At the ML-r2SCAN+rVV10 level, Y<sub>12</sub>Zr<sub>4</sub>CoCu<sub>7</sub> (space group No. 1) shows a ρλ product along the least favorable axis of 51 ×10⁻¹⁶ Ω m².

At the ML-r2SCAN level, Sc<sub>3</sub>Zn<sub>2</sub>Au (space group No. 123) shows a ρλ product along the least favorable axis of 15.8 ×10⁻¹⁶ Ω m².

At the ML-r2SCAN level, SrCu<sub>2</sub>B<sub>2</sub> (space group No. 70) shows a ρλ product along the least favorable axis of 40.6 ×10⁻¹⁶ Ω m².

According to ML-r2SCAN, ordered Ni<sub>2</sub>Sn<sub>0.5</sub>Ge<sub>0.5</sub> (space group No. 12) has a ρλ product along the least favorable axis of 14.4 ×10⁻¹⁶ Ω m².